All values below are estimates from a machine-learned model of what the named method would give, not calculations or measurements. Some random noise has been added.

The estimated r2SCAN prediction for the interfacial segregation energy (energy at the preferred interface site, taking the semiconductor interior as zero) of IrGa (relaxed from COD 1523837) on SiGe(110) with an interstitial Li atom at the interface (remark: an idealized interface) is -1.1 eV.
With exchange and correlation described by estimated r2SCAN, the relaxed work of separation for Bi(0001) bonded to Ti-ended aluminium diboride-type TiB2(0001) with 7.9e14 atoms/cm² of Cl in between (remark: not checked against measurements) is 0.1 J/m2.
With exchange and correlation described by estimated HSE06, the association energy (energy released on pairing, with all species neutral) for a complex of the Bi-on-Ge substitution and an extra Mo atom between lattice sites at nearest-neighbour separation in germanium is about 0.24 eV.
Our estimated r2SCAN estimate of the separation energy per unit area (after relaxation, impurity kept on the side that minimizes the energy) for the Rh(001)/BaWO4(001) (scheelite structure) boundary decorated with 11.1 atoms of B per square nanometre (remark: not checked against measurements) is 0.7 J/m2.
For a system consisting of the Cl-on-O substitution and the Hf interstitial in adjacent positions in the bixbyite Y2O3 lattice (remark: all defects neutral), the estimated HSE06 defect-pair binding energy is about -0.9 eV.
The binding energy (neutral pair relative to its separate neutral parts, positive if bound) for Ni substituting for Si next to one Nb atom in place of a host Si atom in Si (Fd-3m), according to estimated HSE06, is 2.2 eV.
